| compound | theory | remark | Ec − EF at the interface [eV] |
|---|---|---|---|
| 1L-MoS₂ contacted by ZrSiTe | ML-r²SCAN+rVV10 with HSE06 band edges | this method failed a lab check | 0.81 |